Estimates, from a fitted model

compound | ML-estimated band gap [eV]
Si0.43Sn0.57 (Fd-3m) is 0.62
Ge0.85Ba0.15Te is 0.64
Be3Hg2S4Te is 2.1
Gd3Al0.94Ti0.06O6 is 5.7
Ba0.75Sr0.25I2 is 5.0
SnP2O3F2 (P31m) is 4.8
Ba2InGaSe5 is 2.3
Mg2GeSiP4 is 2.1
Cs0.04K1.96PdC2 is 2.6
ErBi3S3O11 is 3.4
Ga2CoS4 is 1.9
Cs2FeGe3S8 is 2.3
MnZn0.3Pt0.7Ge2N4 is 2.1
Cs4SnS4 is 3.1
KScZnS3 is 2.7
Cd2Hg2Te5Zn is 0.74